# Surrogate-model predictions for known or invented materials (not simulated directly)

Compound	Space group	Case	Method	Remark	Result
La in hcp Co at 400 K	-	-	ML-DFT (r2SCAN)	-	ΔG<sub>seg</sub> at grain boundaries -1.80 eV
amorphous Si62B29Ca9 oxynitride with 23% N	-	-	ML-DFT (r2SCAN)	a learned potential made the glass	static relative permittivity 5.36
amorphous K45P39Mg16 oxide	-	-	ML-DFT (r2SCAN)	a learned potential made the glass	static relative permittivity 6.85
Bi5InAg4	P4/mmm	-	ML-DFT (r2SCAN)	-	shear modulus 11.8 GPa
YNbO<sub>4</sub> (yttrium niobate)	C2/c	-	ML-DFT (r2SCAN)	-	m<sub>e</sub>* 1.97 m_e
Rb<sub>2</sub>Hg<sub>2</sub>TiTa<sub>2</sub>O<sub>10</sub>	Fmm2	-	ML-DFT (r2SCAN)	-	estimated bandgap 2.09 eV
monolayer h-BN on Ni(111)	-	-	ML-r2SCAN+rVV10	-	W<sub>ad</sub> (unrelaxed) 0.79 J m⁻²
SrV<sub>2</sub>TeO<sub>8</sub>	P2<sub>1</sub>/c	vanadium on the tellurium site	ML-hybrid DFT (HSE06)	further charges may be stable	(0/-) thermodynamic transition level above the valence band edge 2.28 eV
CaSiSeO<sub>6</sub>	P312	(0001) surface, from the bulk band edges	ML-DFT (r2SCAN)	-	ionization potential (IP) 4.65 eV
Sr<sub>3</sub>Y<sub>3</sub>Te<sub>12</sub>AsN	P-1	-	ML-DFT (r2SCAN)	without LO-TO splitting	highest phonon wavenumber at q = 0 (without LO–TO splitting) 491 cm^-1
2L-Ta<sub>4</sub>Co<sub>2</sub>PdSe<sub>12</sub>	-	-	ML-r2SCAN+rVV10	this method failed a lab check	W<sub>sep</sub> 0.340 J m⁻²
Cs<sub>2</sub>Se<sub>3</sub>(010) [Cmc2<sub>1</sub>] covered by BaS(100) [Fm-3m]	-	-	ML-r2SCAN+rVV10	this method failed a lab check	ideal work of separation 0.36 J m⁻²
BaAl<sub>8</sub>V<sub>4</sub>O<sub>17</sub>	P6<sub>3</sub>/mmc	-	ML-r2SCAN+U and HSE06	-	electronic contribution to the dielectric constant 3.54
Fm-3m HgF2(111) on P42/mnm MgF2(110)	-	-	ML-r2SCAN+rVV10	this method failed a lab check	ideal work of separation 1.04 J m⁻²
Ba<sub>2</sub>NaYCuSe<sub>2</sub>O<sub>6</sub>	P1	-	ML-r2SCAN+rVV10	-	shear modulus 29.5 GPa
Cs<sub>2</sub>Pd<sub>3</sub>Se<sub>4</sub>	Fmmm	(0 1 0) surface	ML-r2SCAN+rVV10	-	surface energy 0.23 J m⁻²